Predictions of a model fitted to DFT for real and hypothetical materials (not simulated directly).

[ML-HSE06 + SOC] MgxZn1−xO (x = 0.25)/MgxZn1−xO (x = 0.1875) interface on a (10−10) ZnO substrate (remark: this method failed a lab check): valence band offset of Mg0.25Zn0.75O with respect to Mg0.1875Zn0.8125O = -0.04 eV
[ML-HSE06 + SOC] ZnSe1−xTex (x = 0.8125)/AlSb interface on a (110) In0.1875Ga0.8125Sb substrate (remark: this method failed a lab check): valence band offset of ZnSe0.1875Te0.8125 with respect to AlSb = -0.45 eV
[ML-HSE06 + SOC] In0.8125Ga0.1875As0.875Sb0.125/In0.9375Ga0.0625As0.5Sb0.5 interface on a (001) InAs substrate (remark: this method failed a lab check): valence band offset of In0.8125Ga0.1875As0.875Sb0.125 with respect to In0.9375Ga0.0625As0.5Sb0.5 = -0.35 eV
[ML-HSE06 + SOC] In0.625Al0.0625Ga0.3125Sb/InAs interface on a (001) InAs substrate (remark: this method failed a lab check): valence band offset of In0.625Al0.0625Ga0.3125Sb with respect to InAs = 0.81 eV
[ML-HSE06 + SOC] ZnxCd1−xSe (x = 0.875)/Zn0.5Mg0.5Se0.5Te0.5 interface on a (110) GaSb substrate (remark: this method failed a lab check): valence band offset of Zn0.875Cd0.125Se with respect to Zn0.5Mg0.5Se0.5Te0.5 = 0.02 eV
[ML-HSE06 + SOC] In0.6875Al0.3125As0.0625Sb0.9375/Hg0.125Mg0.875Te on GaSb(110) (remark: this method failed a lab check): valence band offset of In0.6875Al0.3125As0.0625Sb0.9375 with respect to Hg0.125Mg0.875Te = 1.22 eV
[ML-HSE06 + SOC] InxAl1−xSb (x = 0.8125)/In0.375Al0.625As0.375Sb0.625 interface on a (001) GaSb substrate (remark: this method failed a lab check): valence band offset of In0.8125Al0.1875Sb with respect to In0.375Al0.625As0.375Sb0.625 = 0.60 eV
[ML-HSE06 + SOC] InxGa1−xP (x = 0.5625)/Cd0.6875Mg0.3125S0.125Se0.875 interface on a (001) Cd0.375Mg0.625S0.125Se0.6875Te0.1875 substrate (remark: this method failed a lab check): valence band offset of In0.5625Ga0.4375P with respect to Cd0.6875Mg0.3125S0.125Se0.875 = 0.86 eV